Ba5Ca2LaMn4O15 (space group P1) by ML-r2SCAN+U -> F_vib(298 K) 17 meV/atom
Ba4Cu3PtAu2 (space group P-3) by ML-r2SCAN -> plasmonic quality factor −ε_1/ε_2 at 633 nm 0.23
HfSn3O8 (space group Cmmm) by ML-r2SCAN -> IR intensity of the most intense mode 3227 km/mol
ZnMoNi (space group P4/nmm) by ML-r2SCAN -> R(550 nm) 61.6 %
BaAuSn4 (space group Cmcm) by ML-r2SCAN -> total solar absorptance of an opaque surface 30.5 %
Ti6Mn3Zn2Ga4Ni9Ir6 (space group P4mm) by ML-r2SCAN -> abs(P(E_F)) 1.0 %
YZr2Au4Al (space group R-3m) by ML-r2SCAN -> total solar absorptance of an opaque surface 42.3 %
Ir8Ga2Sn (space group Cmmm) by ML-r2SCAN -> Debye temperature (Θ_D) 334 K
Ca2Ag3Zn (space group Cm) by ML-r2SCAN -> elastic modulus c44 20.9 GPa
NaI·H2O (space group Pmma) by ML-r2SCAN -> sub-bandgap reflectance 0.0618
AuAg8 (space group C2/m) by ML-r2SCAN -> unscreened Drude ħω_p 8.43 eV
C4H6TmFO6 (space group C2/m), (11-1) surface, from the bulk band edges by ML-r2SCAN+rVV10 (remark: 4f levels left out) -> E_vac − E_CBM 1.94 eV